Rough figures, taken from calculations and perturbed at random.

The energy of the interstitial configuration in the interior of the GaAs layer, measured from the primary interface site for an interstitial chlorine atom at the interface of Al₀.₅Ga₀.₅As grown on (001)-oriented GaAs (1.56×10¹⁴ per cm²), according to approximate DFT (r2SCAN), is about 0.2 eV.
Question: For a Ca–Ca defect pair (CaLa–CaLa) in rhombohedral perovskite LaAlO₃, what is the complex binding energy (positive means attraction) for Ca(La)⁻¹ + Ca(La)⁰ ⇌ (Ca(La)-Ca(La))⁻¹ in approximate hybrid DFT (HSE06)? Answer: 0.23 eV.
Within approximate hybrid DFT (HSE06), the metastable (-2/-3) thermodynamic transition level below the conduction band edge for a vacancy–Na defect pair (VSr–NaSr) in tetragonal SrTiO₃ (remark: sensitive to the host's soft mode; the perfect host can distort, which the reference lacks) comes to 3.35 eV.
For a Si–Cd defect pair (SiGa–CdGa) in GaN, we find the approximate hybrid DFT (HSE06) complex binding energy (positive means attraction) for Fermi energy at the valence band edge to be 0.2 eV.
Applied to F migration by the interstitial mechanism in Cu (Fm-3m, fcc), approximate DFT (r2SCAN) gives the 3D migration barrier as 0.0 eV.
